Formula & Space group & Theory & Estimated direct band gap with SOC [eV] \\
\hline
In(ThO3)Br & P21/c & ML-HSE06 & 4.05 \\
lead magnesium tin oxide Pb$_{2}$MgSnO$_{6}$ & Pnma & ML-HSE06 & 1.93 \\
Sr$_{2}$SnSbP & P2$_{1}$/m & ML-HSE06 & 0.94 \\
Sr4LuGa7O16 & P6322 & ML-r2SCAN & 3.55 \\